# Values estimated by a neural network for materials that may not exist

Within ML-HSE06, the (100) surface of Ca2OF2 (C2/m) (from the bulk band edges) is found to have an ionization potential (IP) of 6.50 eV. The (001) surface of LaBi2O4Cl (P4/mmm) (from the bulk band edges) was studied in ML-r²SCAN, where its ionization potential (IP) equals 6.93 eV.